# ML estimates for known or invented materials

Ti₂MoAl (Fm3̄m, #225); ML-r2SCAN meta-GGA; bulk elastic modulus 157 GPa